Learned estimates of DFT results for real and hypothetical materials (not first-principles results):

According to ML-r2SCAN, largely disordered Mg deposited on a-Al2O3 (remark: a learned potential made the glass; this method failed a lab check) has an effective work function of the metal on the dielectric of 3.30 eV.

According to ML-r²SCAN with HSE06's shift, (HfO2)0.81(Nb2O5)0.19 glass (remark: a learned potential made the glass; this method failed a lab check) has a predicted Tauc gap of 4.34 eV.